Surrogate-model predictions

GaN, C incorporated on the Ga sublattice adjacent to W incorporated on the Ga sublattice by ML-estimated HSE06 => binding energy (positive if they attract) (C_Ga(+1) + W_Ga(+3) → C_Ga–W_Ga(+4)) -0.31 eV
Si, interstitial Cr adjacent to interstitial Li by ML-predicted HSE06 => binding energy (positive if they attract) (Fermi level at the valence band's top) -0.17 eV
β-Ga2O3 in C2/m, O on Ga's site next to P on O's site by ML-predicted HSE06 => binding energy (positive if they attract) (Fermi level at the conduction band's bottom) 2.06 eV
o-HfO2 in No. 29, Na incorporated on the Hf sublattice adjacent to Si incorporated on the Hf sublattice by ML-HSE06 => binding energy (positive if they attract) (Na_Hf(0) + Si_Hf(0) → Na_Hf–Si_Hf(0)) 1.49 eV
HfZrO4 in No. 7, Be incorporated on the Hf sublattice adjacent to interstitial Hf, chemically ordered alloy by ML-HSE06 => binding energy (positive if they attract) (Be_Hf(-2) + Hf_i(0) → Be_Hf–Hf_i(-2)) 1.33 eV
monoclinic ZrO2 in P21/c, Ge on Zr's site next to Se on O's site by surrogate HSE06 => binding energy (positive if they attract) (Ge_Zr(-2) + Se_O(0) → Ge_Zr–Se_O(-2)) 0.66 eV
α-quartz SiO2 in P3221, Ga on Si's site next to Sn on Si's site by ML-HSE06 => binding energy (positive if they attract) (Ga_Si(-1) + Sn_Si(0) → Ga_Si–Sn_Si(-1)) -0.05 eV
alpha-Al2O3, Mn incorporated on the Al sublattice adjacent to Sn incorporated on the Al sublattice by ML-predicted HSE06 => binding energy (positive if they attract) (between neutral defects) 3.13 eV
ZnO, As incorporated on the O sublattice adjacent to C incorporated on the Zn sublattice by ML-estimated HSE06 => binding energy (positive if they attract) (As_O(-1) + C_Zn(+2) → As_O–C_Zn(+1)) 2.88 eV
InGaZnO4 in No. 10, Fe incorporated on the In sublattice adjacent to Re incorporated on the Zn sublattice, chemically ordered alloy by ML-estimated HSE06 => binding energy (positive if they attract) (Fe_In(0) + Re_Zn(+2) → Fe_In–Re_Zn(+2)) 0.27 eV
beta-Si3N4, Ag incorporated on the Si sublattice adjacent to a N vacancy defect by ML-predicted HSE06 => binding energy (positive if they attract) (Ag_Si(-3) + v_N(-1) → Ag_Si–v_N(-4)) 0.48 eV
InP, Mo incorporated on the In sublattice adjacent to Sr incorporated on the In sublattice by ML-predicted HSE06 => binding energy (positive if they attract) (Mo_In(+2) + Sr_In(-1) → Mo_In–Sr_In(+1)) 0.72 eV
4H-SiC, F incorporated on the C sublattice adjacent to interstitial Cu by surrogate HSE06 => binding energy (positive if they attract) (between neutral defects) 2.46 eV